# Predictions of a model fitted to DFT for possibly hypothetical materials (not calculations)

ML-r²SCAN with HSE06 band edges predicts that Y/GaN(000-1) (remark: this method failed a lab check) has an E<sub>c</sub> − E<sub>F</sub> at the interface of 0.4 eV.

ML-r²SCAN with HSE06 band edges predicts that PdPb<sub>2</sub>/H-terminated diamond(100) (remark: this method failed a lab check) has an E<sub>c</sub> − E<sub>F</sub> at the interface of 4.9 eV.

ML-r²SCAN with HSE06 band edges predicts that LaRu<sub>2</sub>/GaAs(110) (remark: this method failed a lab check) has an E<sub>c</sub> − E<sub>F</sub> at the interface of 0.6 eV.

ML-r²SCAN with HSE06 band edges gives YCu<sub>5</sub>/AlN(10-10) (remark: this method failed a lab check) an E<sub>c</sub> − E<sub>F</sub> at the interface of 2.6 eV.

ML-r²SCAN with HSE06 band edges predicts that V/β-Ga<sub>2</sub>O<sub>3</sub>(100) (remark: this method failed a lab check) has an E<sub>c</sub> − E<sub>F</sub> at the interface of 0.1 eV.

ML-r²SCAN with HSE06 band edges predicts that La<sub>3</sub>In/CdTe(110) (remark: this method failed a lab check) has an E<sub>c</sub> − E<sub>F</sub> at the interface of -0.2 eV.

ML-r²SCAN with HSE06 band edges predicts that ZrPd3 on GaAs(110) (remark: this method failed a lab check) has an E<sub>c</sub> − E<sub>F</sub> at the interface of 0.6 eV.

ML-r²SCAN with HSE06 band edges predicts that FeSn/GaN(0001) (remark: this method failed a lab check) has an E<sub>c</sub> − E<sub>F</sub> at the interface of 0.8 eV.

ML-r²SCAN with HSE06 band edges gives Pt2Sn3 on InAs(001) (remark: this method failed a lab check) an E<sub>c</sub> − E<sub>F</sub> at the interface of -0.3 eV.

ML-r²SCAN with HSE06 band edges gives TiZn2 on c-BN(001) (remark: this method failed a lab check) an E<sub>c</sub> − E<sub>F</sub> at the interface of 3.1 eV.

ML-r²SCAN with HSE06 band edges predicts that Ta/3C-SiC(100) (remark: this method failed a lab check) has an E<sub>c</sub> − E<sub>F</sub> at the interface of 0.3 eV.

ML-r²SCAN with HSE06 band edges predicts that Be<sub>4</sub>B/AlGaN<sub>2</sub>(0001) (remark: this method failed a lab check) has an E<sub>c</sub> − E<sub>F</sub> at the interface of 0.7 eV.